Machine-learning estimates, not calculations

strontium indate (001) deposited on rubidium chloride (100); estimated r2SCAN+rVV10; interface separation energy 0.6 J/m²
P63/mmc PtSb(10-10) on Fm-3m PbSe(111); estimated r2SCAN+rVV10 (remark: this method failed a lab check: work of separation); interface separation energy 0.47 J/m²
zirconium monosilicide (111) deposited on ruthenium aluminide (100); estimated r2SCAN+rVV10; interface separation energy 4.79 J/m²
zirconium diboride (0001) deposited on TiGa$_{3}$(112); estimated r2SCAN+rVV10; interface separation energy 3.85 J/m²